Please note that all values here are machine-learned estimates of the indicated method's results, not actual calculations or measurements. Some random noise has been added.

The predicted total complex binding energy (summed formation energies of the neutral constituents minus that of the neutral cluster) for a vacancy whose nearest neighbours include one P and three S in germanium, using surrogate HSE06, is 7.6 eV.
For the Cr(110)/Co2Si-type Ni2Si(100) junction incorporating 9.7 atoms/nm² of Cl (remark: this method has passed no lab check, and failed one on pairs that react), we find the surrogate r2SCAN+rVV10 film-substrate work of separation (including relaxation, with the impurity remaining on the surface where it is more stable) to be 0.5 J/m².
Going by surrogate HSE06, the interstitial-to-cluster binding energy for the defect in silicon made by adding an interstitial Ag atom to a vacant site bordered by two Se in substitutional positions (remark: all defects neutral) should be about 3.5 eV.
Next is an interstitial F atom adjacent to Cl at a site normally held by As in zinc-blende BAs, where surrogate HSE06 puts the pair stabilization energy (energy saved by combining two neutral defects into a neutral complex) at about 3.5 eV.
We report the surrogate HSE06 neutral complex binding energy for vanadium at an interstitial site with Mg at a site normally held by Ti as its nearest neighbour in anatase TiO2 as 4.36 eV.
